Estimated by a model fitted to DFT

Pm-3m HoMg(110) on P6/mmm TaB2(10-11) by ML-estimated r²SCAN+rVV10 -> work of interfacial separation 2.8 J m⁻²
fcc Pt (110) deposited on fcc Rh (100) by ML-estimated r²SCAN+rVV10 -> work of interfacial separation 4.7 J m⁻²
I4/mmm Gd2BiO2(103) on I4/mmm MoSi2(001) by ML-estimated r²SCAN+rVV10 -> work of interfacial separation 1.6 J m⁻²
trigonal TiS2 (0001) deposited on cubic Rb2PtCl6 (111) by ML-estimated r²SCAN+rVV10 -> work of interfacial separation 0.3 J m⁻²
C15 MgCu2 (100) deposited on fcc Co (110) by ML-estimated r²SCAN+rVV10 -> work of interfacial separation 3.2 J m⁻²
hexagonal WB2 (0001) deposited on tetragonal Cr5B3 (112) by ML-estimated r²SCAN+rVV10 -> work of interfacial separation 5.6 J m⁻²
tetragonal RbAlF4 (100) deposited on 6H SiC (0001)B by ML-estimated r²SCAN+rVV10 -> work of interfacial separation 1.1 J m⁻²
tetragonal Sn (110) deposited on post-perovskite CaPtO3 (010) by ML-estimated r²SCAN+rVV10 (remark: this method failed a lab check: work of separation) -> work of interfacial separation 2.9 J m⁻²
fcc Cu (111) deposited on rhombohedral NaLuS2 (10-14) by ML-estimated r²SCAN+rVV10 (remark: this method failed a lab check: work of separation) -> work of interfacial separation 1 J m⁻²
C2/m TaSb2(20-1) on P4/mmm FePt(001) by ML-estimated r²SCAN+rVV10 -> work of interfacial separation 2.9 J m⁻²
I4/mmm OsAl2(101) on I-42d SiO2(100) by ML-estimated r²SCAN+rVV10 -> work of interfacial separation 2.2 J m⁻²
C15 YRh2 (100) deposited on hexagonal LaGa2 (10-12) by ML-estimated r²SCAN+rVV10 -> work of interfacial separation 2.7 J m⁻²
cubic Cu3NbSe4 (110) deposited on tetragonal BaSrTi2O6 (100) [perovskite (110)] by ML-estimated r²SCAN+rVV10 -> work of interfacial separation 0.9 J m⁻²
rhombohedral RbSmS2 (0001) deposited on rhombohedral TlErS2 (0001) by ML-estimated r²SCAN+rVV10 -> work of interfacial separation 0.8 J m⁻²
Pm-3n W(111) on P-3m1 CaMg2N2(0001) by ML-estimated r²SCAN+rVV10 (remark: this method failed a lab check: work of separation) -> work of interfacial separation 2.9 J m⁻²
monoclinic TaTe2 (20-1) deposited on cubic SnTe (110) by ML-estimated r²SCAN+rVV10 (remark: this method failed a lab check: work of separation) -> work of interfacial separation 0.4 J m⁻²